Machine-learning estimates for known or invented materials.

Crystal & Space group & Case & Theory & Migration energy ΔE$_{m}$ [eV] \\
\hline
SrIn$_{4}$Se$_{7}$ & C2/c & Sr vacancy migration, ion charge: 2, path: the easiest & ML-HSE06 on a learned potential's paths & 1.8 \\
Sr3Sc2O6 & I4/mmm & Sr migration by the interstitial mechanism, charge: 2, path: the easiest & ML-r2SCAN on a learned potential's paths & 0.7 \\
Ga$_{8}$SbAs$_{7}$ & F$\bar{4}$3m & interstitial Ga diffusion, path: the easiest & ML-r2SCAN+rVV10 on a learned potential's paths & 0.7 \\
Sr$_{3}$Sn$_{2}$S$_{7}$ & Pbam & interstitial S diffusion, path: the easiest & ML-r2SCAN on a learned potential's paths & 0.6 \\
GaSbSeS2 & R3 & S migration by the interstitial mechanism, path: the easiest & ML-HSE06 on a learned potential's paths & 0.6 \\
PdN6O14 & P21/c & Pd migration by the interstitial mechanism, charge: 2, path: the easiest & ML-r2SCAN on a learned potential's paths & 1.0 \\
CaNpO$_{4}$ & Cmmm & O vacancy migration, ion charge: -2, path: the easiest & ML-HSE06 on a learned potential's paths & 0.6 \\
InB$_{2}$AsP$_{2}$ & F$\bar{4}$3m & interstitial In diffusion, ion charge: 3, path: the easiest & ML-r2SCAN+rVV10 on a learned potential's paths & 0.7 \\
Mn$_{5}$(CO$_{3}$)$_{3}$F & C2 & interstitial F diffusion, ion charge: -1, path: the easiest & ML-HSE06 on a learned potential's paths & 0.3 \\
Sc$_{2}$Te$_{2}$O$_{9}$ & P$\bar{1}$ & Sc vacancy migration, ion charge: 3, path: the easiest & ML-HSE06 on a learned potential's paths & 2.4 \\
Ba4ZrNb8O18 & Cm & O migration by the vacancy mechanism, path: the easiest & ML-r2SCAN on a learned potential's paths & 1.3 \\
Hf$_{2}$N$_{2}$S & P6$_{3}$/mmc & interstitial N diffusion, path: the easiest & ML-r2SCAN on a learned potential's paths & 1.2 \\
Sr$_{3}$Ca$_{2}$F$_{10}$ & F222 & interstitial F diffusion, ion charge: -1, path: the easiest & ML-r2SCAN on a learned potential's paths & 0.5 \\
Pb4SnSe5 & R-3m & Se migration by the interstitial mechanism, path: the easiest & ML-HSE06 on a learned potential's paths & 0.5 \\
Sr6B3As7Se6 & P2 & As migration by the vacancy mechanism, path: the easiest & ML-HSE06 on a learned potential's paths & 0.7 \\
Mg$_{3}$BeZn$_{3}$Te$_{3}$Se$_{4}$ & P$\bar{1}$ & Zn vacancy migration, ion charge: 2, path: the easiest & ML-r2SCAN+rVV10 on a learned potential's paths & 0.9 \\
Ba$_{3}$SrTi$_{4}$O$_{12}$ & I4mm & O vacancy migration, ion charge: -2, path: the easiest & ML-r2SCAN on a learned potential's paths & 0.6 \\
KCdF$_{3}$ & Pm$\bar{3}$m & F vacancy migration, ion charge: -1, path: the easiest & ML-r2SCAN on a learned potential's paths & 0.1 \\
LiFeAsO$_{4}$ & Pc & O vacancy migration, ion charge: -2, path: the easiest & ML-HSE06 on a learned potential's paths & 0.7 \\
NaSrNb$_{2}$O$_{8}$ & Pbam & Sr vacancy migration, ion charge: 2, path: the easiest & ML-r2SCAN on a learned potential's paths & 1.9 \\
ZnGeP2 & I-42d & Zn migration by the interstitial mechanism, charge: 2, path: the easiest & ML-HSE06 on a learned potential's paths & 0.4 \\
Hg & Fm-3m & Hg migration by the interstitial mechanism, path: the easiest & ML-r2SCAN+rVV10 on a learned potential's paths & 0.0 \\
Cd$_{8}$Te$_{7}$Se & F$\bar{4}$3m & interstitial Se diffusion, path: the easiest & ML-HSE06 on a learned potential's paths & 0.5 \\
LaNiAs & P63/mmc & As migration by the interstitial mechanism, path: the easiest & ML-r2SCAN on a learned potential's paths & 0.7 \\
SrSi$_{4}$Ag$_{8}$Se$_{13}$ & P2$_{1}$ & interstitial Si diffusion, ion charge: 1, path: the easiest & ML-r2SCAN on a learned potential's paths & 0.6 \\
La$_{2}$HgO$_{4}$ & I$\bar{4}$ & La vacancy migration, ion charge: 2, path: the easiest & ML-r2SCAN on a learned potential's paths & 1.9 \\
C$_{18}$H$_{12}$Cl$_{3}$OP & P$\bar{1}$ & interstitial C diffusion, ion charge: 2, path: the easiest & ML-HSE06 on a learned potential's paths & 0.7 \\
AgAlS2 & I-42d & Ag migration by the interstitial mechanism, charge: 1, path: the easiest & ML-HSE06 on a learned potential's paths & 0.1 \\
LiFeO$_{2}$ & I4$_{1}$/amd & interstitial Li diffusion, ion charge: 1, path: the easiest & ML-HSE06 on a learned potential's paths & 0.2 \\
CaPoO$_{3}$ & R$\bar{3}$ & interstitial Po diffusion, ion charge: 2, path: the easiest & ML-r2SCAN on a learned potential's paths & 0.8 \\
YScAl$_{2}$O$_{6}$ & C2/c & O vacancy migration, ion charge: -2, path: the easiest & ML-HSE06 on a learned potential's paths & 0.8 \\
CuTiTaO$_{5}$ & P2$_{1}$/c & interstitial Ta diffusion, ion charge: 2, path: the easiest & ML-HSE06 on a learned potential's paths & 1.7 \\